Estimates for ideal, clean interfaces

Zn(0001) on Zr-ended CaZrO3(010) (orthorhombic perovskite structure) / estimated r2SCAN+rVV10 (remark: this method failed a lab check: a work of adhesion's change between two substrates) / work of separation W_sep 0.8 J/m2
I-42d MgGeAs2(100) on P63mc InN(11-20) / estimated r2SCAN+rVV10 / work of separation W_sep 1.6 J/m2
RbHoS₂(101̄4) (R3̄m) with a LaNi₂(111) (Fd3̄m) overlayer / estimated r2SCAN+rVV10 (remark: this method failed a lab check: work of separation) / work of separation W_sep 1.2 J/m2
Im-3m Ta(110) on R3m KBrO3(11-20) / estimated r2SCAN+rVV10 (remark: this method failed a lab check: work of separation) / work of separation W_sep 6.8 J/m2
FeSe₂(101) (Pnnm) with a BiCuS₂(001) (Pnma) overlayer / estimated r2SCAN+rVV10 / work of separation W_sep 0.5 J/m2
FePd(001) (P4/mmm) with a MgAu(110) (Pm3̄m) overlayer / estimated r2SCAN+rVV10 / work of separation W_sep 3 J/m2
Ni₃Sn₄(001) (C2/m) with a CoPt(100) (P4/mmm) overlayer / estimated r2SCAN+rVV10 / work of separation W_sep 3.3 J/m2
Cmcm BaPd(010) on Pm-3m HfRu(100) / estimated r2SCAN+rVV10 / work of separation W_sep 2.4 J/m2
Bi₂SiO₅(100) (Cmc2₁) with a Ga₂AsP(100) (P4̄m2) [zincblende (110)] overlayer / estimated r2SCAN+rVV10 / work of separation W_sep 1.3 J/m2
P21/c Pd7Se2(001) on I4/mcm Zr2Si(101) / estimated r2SCAN+rVV10 / work of separation W_sep 3.9 J/m2
K₃AuO(110) (Pm3̄m) with a ScAlO₃(001) (Pnma) overlayer / estimated r2SCAN+rVV10 / work of separation W_sep 0.8 J/m2
InNbO₄(110) (P2/c) with a BiO₂(111) (C2/c) overlayer / estimated r2SCAN+rVV10 / work of separation W_sep 1.3 J/m2
SrNiF₆(101̄0) (R3̄m) with a HgCdTe₂(100) (P4̄m2) [zincblende (110)] overlayer / estimated r2SCAN+rVV10 / work of separation W_sep 0.7 J/m2
Pbam Ru5Si3(010) on Amm2 BaTiO3(100) / estimated r2SCAN+rVV10 (remark: this method failed a lab check: work of separation) / work of separation W_sep 2 J/m2
Fd-3m ZrW2(100) on P63/mmc Mg(0001) / estimated r2SCAN+rVV10 / work of separation W_sep 2.8 J/m2
ScS(100) (Fm3̄m) with a CrB(111) (Cmcm) overlayer / estimated r2SCAN+rVV10 / work of separation W_sep 2 J/m2
BaS(100) (Fm3̄m) with a Pd₃Sn(100) (Pm3̄m) overlayer / estimated r2SCAN+rVV10 (remark: this method failed a lab check: work of separation) / work of separation W_sep 1.4 J/m2
HfTe₂(0001) (P3̄m1) with a MnIr(110) (P4/mmm) overlayer / estimated r2SCAN+rVV10 / work of separation W_sep 1.3 J/m2
Al3Sc(111) on NiSi2(110) (fluorite structure) / estimated r2SCAN+rVV10 (remark: this method has passed no lab check, and failed one on pairs that react) / work of separation W_sep 2.4 J/m2
I4/mcm Nb5Si3(101) on Immm RbO(011) / estimated r2SCAN+rVV10 (remark: this method failed a lab check: work of separation) / work of separation W_sep 0.8 J/m2
Ti₂GaN(0001) (P6₃/mmc) with a Cu(111) (Fm3̄m) overlayer / estimated r2SCAN+rVV10 / work of separation W_sep 4.3 J/m2
ZnSe(110) (F4̄3m) with a Ca(110) (Fm3̄m) overlayer / estimated r2SCAN+rVV10 (remark: this method failed a lab check: work of separation) / work of separation W_sep 1.7 J/m2
Fm-3m Co2MnSn(111) on Fm-3m Ag(100) / estimated r2SCAN+rVV10 / work of separation W_sep 2.7 J/m2
ZrS₂(0001) (P3̄m1) with a MoP(101̄0) (P6̄m2) overlayer / estimated r2SCAN+rVV10 (remark: this method failed a lab check: work of separation) / work of separation W_sep 0.4 J/m2
YMg(110) (Pm3̄m) with a TiIr₃(110) (Pm3̄m) overlayer / estimated r2SCAN+rVV10 / work of separation W_sep 4.7 J/m2
Ba₄Sb₂O(001) (I4/mmm) with a LaPt₂(100) (Fd3̄m) overlayer / estimated r2SCAN+rVV10 (remark: this method failed a lab check: work of separation) / work of separation W_sep 1.5 J/m2
Cu₃NbSe₄(110) (P4̄3m) with a Mg₂Si(110) (Fm3̄m) overlayer / estimated r2SCAN+rVV10 / work of separation W_sep 0.9 J/m2
LiGa(110) (Fd3̄m) with a Sc₃InN(100) (Pm3̄m) overlayer / estimated r2SCAN+rVV10 / work of separation W_sep 1.7 J/m2
Pd₃Sn(110) (Pm3̄m) with a RhSi(110) (P2₁3) overlayer / estimated r2SCAN+rVV10 / work of separation W_sep 3.2 J/m2
Ga₂O₃(011̄2) (R3̄c) with a LaRh₂(110) (Fd3̄m) overlayer / estimated r2SCAN+rVV10 (remark: this method failed a lab check: work of separation) / work of separation W_sep 2.4 J/m2
P4/mbm Nb3Si2(111) on Fm-3m BaF2(111) / estimated r2SCAN+rVV10 (remark: this method failed a lab check: work of separation) / work of separation W_sep 0.8 J/m2
Al3Sc(111) on WO3(001) (monoclinic tungsten trioxide structure) / estimated r2SCAN+rVV10 (remark: this method failed a lab check: a work of adhesion's change between two substrates) / work of separation W_sep 2.1 J/m2